Estimated by a model fitted to DFT

| Compound | Space group | Case | Functional | Remark | Result |
|---|---|---|---|---|---|
| Cu2O | Pn-3m | Fe in interstitial configuration in the +3 charge state, cuprite | ML-r2SCAN | - | migration barrier 0.55 eV |
| α-quartz SiO2 | - | Lu on the Si site beside a C_O substitution | estimated HSE06 | - | stabilization energy of the pair in C_O(-2) + Lu_Si(-1) → C_O–Lu_Si(-3) -1.19 eV |
| CdTe | - | Si on interstitial sites in charge state +1, zinc-blende | estimated r2SCAN | - | migration energy 0.63 eV |
| CuAu-I ordered InGaAs2 | P-4m2 | Ge_In-K_Ga complex, an ordered alloy | ML-estimated HSE06 | - | binding energy for Ge_In(+1) + K_Ga(-2) → Ge_In–K_Ga(-1) 0.78 eV |
| 4H-SiC | - | V_C-F_i pair | ML-HSE06 | shallow levels aren't counted | transition level above valence band (+3/+2) 0.43 eV |
| monoclinic ZrO2 | - | K replacing a Zr atom paired with a Be atom at an interstitial site | ML-HSE06 | shallow levels aren't counted | +3/+2 thermodynamic level below the CBM 4.56 eV |
| ZrSiO4 | I41/amd | Cl migration by the vacancy mechanism, zircon-type, on O's site, paired with a vacancy of O, charge +1 | surrogate r2SCAN | - | energy barrier for diffusion (excluding formation) 4.2 eV |
| InP | - | Se_P + V_P complex in the -2 charge state, zinc-blende | ML-estimated r2SCAN | - | rate-limiting migration barrier 2.43 eV |
| α-Al2O3 | - | Hf_Al-Cu_i complex | ML-HSE06 | - | fixed-charge binding energy for Hf_Al(-1) + Cu_i(-1) → Hf_Al–Cu_i(-2) 1.55 eV |
| Si3N4 | P63/m | La_int, q = +1, β-phase | ML-predicted r2SCAN | - | long-range migration barrier 0.36 eV |
| diamond | - | Ga_C-Sc_C complex | ML-HSE06 | shallow levels aren't counted | energy of the +2/+1 transition above the valence band top 0.16 eV |
| zircon-type HfSiO4 | - | first-neighbour pair formed by a single I atom replacing O and a single H interstitial | ML-estimated HSE06 | shallow levels aren't counted | distance of the +4/+2 level below the conduction band 6.99 eV |
| In2O3 | - | interstitial Ge atoms, q = +4, bixbyite | ML-r2SCAN | - | migration barrier 1.49 eV |
| germanium | - | nearest-neighbor pair of a Be_i interstitial and a Ga_Ge substitution | ML-estimated HSE06 | shallow levels aren't counted | transition level above valence band (+1/-1) 0.7 eV |
| periclase (MgO) | - | Sn_Mg-Ti_Mg pair | ML-estimated HSE06 | - | E_B (neutral) 0.37 eV |
| beta-Ga2O3 | - | first-neighbour pair formed by one Si atom in place of a host Ga atom and Fe at a site normally held by Ga | ML-predicted HSE06 | - | E_B (neutral) 0.86 eV |